At the ML-r2SCAN with HSE06 band edges level, the PtGe/diamond(001) metal-semiconductor junction (remark: this method failed a lab check) shows an electron barrier height of 4.65 eV.
According to ML-r2SCAN with HSE06 band edges, the CaSi/AlN(000-1) metal-semiconductor junction (remark: this method failed a lab check) has an electron barrier height of 3.01 eV.
According to ML-r2SCAN with HSE06 band edges, TiZn2 on InAs(001) (remark: this method failed a lab check) has an electron barrier height of -0.46 eV.
According to ML-r2SCAN with HSE06 band edges, the ZrMo2/ZnO(10-10) metal-semiconductor junction (remark: this method failed a lab check) has an electron barrier height of -0.14 eV.
According to ML-r2SCAN with HSE06 band edges, the PtSi/BP(001) metal-semiconductor junction (remark: this method failed a lab check) has an electron barrier height of 1.29 eV.
According to ML-r2SCAN with HSE06 band edges, the YGa6/GaN(10-10) metal-semiconductor junction (remark: this method failed a lab check) has an electron barrier height of 0.85 eV.
At the ML-r2SCAN with HSE06 band edges level, LaH2 on Si(001) (remark: this method failed a lab check) shows an electron barrier height of 0.08 eV.
According to ML-r2SCAN with HSE06 band edges, the CrSi/6H-SiC(000-1) metal-semiconductor junction (remark: this method failed a lab check) has an electron barrier height of 1.20 eV.
According to ML-r2SCAN with HSE06 band edges, the YRh2/AlGaSb2(110) metal-semiconductor junction (remark: this method failed a lab check) has an electron barrier height of 0.37 eV.
According to ML-r2SCAN with HSE06 band edges, the NbB/ZnSe(001) metal-semiconductor junction (remark: this method failed a lab check) has an electron barrier height of 1.19 eV.
According to ML-r2SCAN with HSE06 band edges, the ZrPd3/Si(001) metal-semiconductor junction, with Sc segregated at the interface (remark: this method failed a lab check) has an electron barrier height of 0.43 eV.
According to ML-r2SCAN with HSE06 band edges, the ScNiSi/AlN(10-10) metal-semiconductor junction (remark: this method failed a lab check) has an electron barrier height of 2.65 eV.
According to ML-r2SCAN with HSE06 band edges, the NbO/diamond(001) metal-semiconductor junction (remark: this method failed a lab check) has an electron barrier height of 4.08 eV.
According to ML-r2SCAN with HSE06 band edges, CuGa2 on InP(110) (remark: this method failed a lab check) has an electron barrier height of 0.40 eV.
According to ML-r2SCAN with HSE06 band edges, the MoNi4/BeTe(110) metal-semiconductor junction (remark: this method failed a lab check) has an electron barrier height of 1.71 eV.
At the ML-r2SCAN with HSE06 band edges level, the Mo3Si/6H-SiC(000-1) metal-semiconductor junction (remark: this method failed a lab check) shows an electron barrier height of 1.22 eV.
According to ML-r2SCAN with HSE06 band edges, the Er3Si5/GaN(10-10) metal-semiconductor junction (remark: this method failed a lab check; 4f levels left out) has an electron barrier height of 0.66 eV.
At the ML-r2SCAN with HSE06 band edges level, the ScP/β-Ga2O3(100) metal-semiconductor junction (remark: this method failed a lab check) shows an electron barrier height of 0.28 eV.
At the ML-r2SCAN with HSE06 band edges level, the Pt2Si/Ge(110) metal-semiconductor junction (remark: this method failed a lab check) shows an electron barrier height of 0.63 eV.
According to ML-r2SCAN with HSE06 band edges, ReSi on InAlAs2(001) (remark: this method failed a lab check) has an electron barrier height of 0.61 eV.
According to ML-r2SCAN with HSE06 band edges, the TiNi/c-BN(110) metal-semiconductor junction (remark: this method failed a lab check) has an electron barrier height of 3.24 eV.
According to ML-r2SCAN with HSE06 band edges, the Mo3Ge/AlGaN2(000-1) metal-semiconductor junction (remark: this method failed a lab check) has an electron barrier height of 1.87 eV.
At the ML-r2SCAN with HSE06 band edges level, the HfC/4H-SiC(0001) metal-semiconductor junction (remark: this method failed a lab check) shows an electron barrier height of 1.46 eV.
According to ML-r2SCAN with HSE06 band edges, the TaRh3/4H-SiC(0001) metal-semiconductor junction (remark: this method failed a lab check) has an electron barrier height of 1.72 eV.
According to ML-r2SCAN with HSE06 band edges, the Pd2As/Si(110) metal-semiconductor junction (remark: this method failed a lab check) has an electron barrier height of 0.62 eV.
At the ML-r2SCAN with HSE06 band edges level, the YNi3/Ge(110) metal-semiconductor junction (remark: this method failed a lab check) shows an electron barrier height of 0.46 eV.
According to ML-r2SCAN with HSE06 band edges, the ScB2/GaN(0001) metal-semiconductor junction (remark: this method failed a lab check) has an electron barrier height of 1.44 eV.
According to ML-r2SCAN with HSE06 band edges, the Mo/AlN(000-1) metal-semiconductor junction (remark: this method failed a lab check) has an electron barrier height of 2.49 eV.
According to ML-r2SCAN with HSE06 band edges, Zr2Rh on CdSe(10-10) (remark: this method failed a lab check) has an electron barrier height of -0.30 eV.
According to ML-r2SCAN with HSE06 band edges, PtAl2 on GaAs(001) (remark: this method failed a lab check) has an electron barrier height of 0.72 eV.
According to ML-r2SCAN with HSE06 band edges, PdCu on GaAs(001) (remark: this method failed a lab check) has an electron barrier height of 0.68 eV.
At the ML-r2SCAN with HSE06 band edges level, the YPd3/Cd2SeTe(001) metal-semiconductor junction (remark: this method failed a lab check) shows an electron barrier height of -0.15 eV.